Values estimated by a neural network for possibly hypothetical materials (not first-principles results)

ML-r²SCAN run on YSiRe2O8 (space group P312) finished: bandwidth of the spin-wave dispersion = 225 meV
ML-r2SCAN+U and HSE06 run on Ag2LiInF6 (space group P2_1/c) finished: lattice contribution to the static dielectric constant = 7
ML-r2SCAN+U shifted to the HSE06 gap run on Ba3Co2O6 (space group C2/c) finished: RI at 589 nm = 2.2
ML-r2SCAN+SOC run on C12H12P2Mn8S (space group P-1) finished: SOC-induced conduction-band spin splitting = 0 meV
ML-GW (G0W0 from r2SCAN) run on Ag2HgGeTe2Se2 (space group C2) finished: predicted E_g^dir (with SOC) = 0.5 eV
ML-r²SCAN run on WV4Ir2Pb2 (space group C2/m) finished: cohesive energy per atom with spin-orbit coupling (SOC) = 4.9 eV/atom
ML-r2SCAN+rVV10 run on Sr2ScInS4 (space group P2/m) finished: valence-band separation E_v1 − E_v2 = 1.93 eV
ML-r²SCAN run on RbMo3Se3 (space group P6_3/m) finished: max. atomic-sphere spin moment m_s = 0.4 μ_B
ML-r2SCAN+rVV10 shifted to the HSE06 gap run on K6BaBr8 (space group Pc) finished: direct optical absorption coefficient α at λ = 589 nm = 0 per μm
ML-r2SCAN+U shifted to the HSE06 gap run on NiZn(SiO3)2 (space group R-3) finished: birefringence at a wavelength of 589 nm = 0.03
ML-r²SCAN run on Y3Mg3PtCuAg (space group P-6) finished: density = 6.0 g/cm^3
ML-r²SCAN run on Ca5Mn3GaPd13 (space group Immm) finished: bulk modulus (K) = 99 GPa
ML-r2SCAN+U shifted to the HSE06 gap run on BiCoMnO5 (space group Pbam) finished: birefringence at a wavelength of 589 nm = 0.19
ML-r²SCAN run on rubidium dihydrogen orthophosphate (RbH2PO4) (space group Fdd2) finished: vibrational free energy at 298 K = 106 meV per atom
ML-r²SCAN run on Zn2Cu6GeAu2 (space group Fm-3m) finished: vibrational free energy at 600 K = -197 meV per atom
ML-r2SCAN with HSE06 band edges run on SrMg3TiN4 (space group I4_1/a), substitutional vanadium on the Mg site, at the allowed chemical potentials that minimize its formation energy (remark: further charges may be stable) finished: defect formation energy of the +2 charge state for E_F at the valence band edge = -3.2 eV
ML-r²SCAN run on SrCaCdAsP (space group Cmc2_1) finished: effective e_33 along the optimum direction = 0.8 C/m²
ML-r²SCAN run on amorphous Fe59Sc17W15N9 (remark: a learned potential made the glass) finished: ⟨CN⟩ = 12
ML-r²SCAN run on BaYbIr2Ti2 (space group P-4m2) finished: average interband contribution to Im(ε) in the 800–2500 nm range = 27
ML-GGA-PBEsol run on Ta3VC4 (space group Pm-3m) finished: E-modulus = 555 GPa
ML-r²SCAN run on HfTiRh4Al2 (space group P4/mmm) finished: bulk modulus (K) = 207 GPa
ML-r²SCAN run on YNi2Al (space group Pmma) finished: CIELAB lightness = 80
ML-r²SCAN run on Sc5Ta15NiMoC16 (space group C2) finished: lowest plasmon energy = 22 eV
ML-r²SCAN run on Ba3Sr2Zn4Ag2 (space group P4/mmm) finished: vibrational free energy at 100 K = 3 meV per atom